Estimates, from a fitted model

For each compound: ML-estimated band gap E_g [electron volts]; ML-estimated Debye temperature [K]; ML-estimated volume per atom [Å³]; ML-estimated enthalpy of formation [eV atom⁻¹]
Ca2 Nd2 Ni1 O12 Se2: 3.5, 423, 12.9, -2.37
Rb2CuI2Br2: 1.5, 114, 37, -1.27
CrMn0.03Fe0.97O3: 1.6, 612, 9.9, -2.06
RbSm1.6CuSb0.4Se4: 1.4, 205, 27, -1.46
Y0.7Gd0.3N: 1.5, 528, 14.8, -1.90
Cd1 O1 Sb1 Se1: 1.5, 192, 22, -0.85
Bi2Te0.67Se2.33: 0.27, 176, 30, -0.26
F1 In1 Se1: 2.2, 218, 21, -1.56
Cr1 N4 O1 Sr4 (P2_1/m, monoclinic): 1.2, 332, 17.0, -1.42
Cu1.28Ag0.32Zn1.25Sn0.98Se4: 1.0, 233, 24, -0.51
SrCu0.7Mg0.3SF: 3.0, 355, 17.3, -2.49
Ni0.97Fe0.03F2: 5.8, 461, 11.1, -2.29
K3Au6ClO10: 1.9, 212, 17.0, -0.69
Br1 Cs1 Se4 W2: 0.9, 149, 28, -0.80
Co1 O3 Zr1 (R-3, rhombohedral): 2.9, 508, 11.3, -2.74
Co2 Nb1 O6 Sc1: 2.3, 510, 10.9, -2.52
F1 O10 Rb1 Sr2 Ti4: 3.3, 476, 12.8, -3.32
B5 H2 Nd1 O10: 6.2, 512, 9.6, -2.61
Ba1 Cu1 S3 Y1: 2.4, 286, 23, -1.96
P66 Pr1: 0.9, 324, 21, -0.07
CdHg3Sb2I3: 1.6, 114, 33, -0.29
K1.96Rb0.04LiH6N3: 3.5, 366, 11.6, -0.40
CoSiAg2S4: 2.2, 251, 20, -0.53
Cl4 K1 Lu1: 6.7, 172, 29, -2.48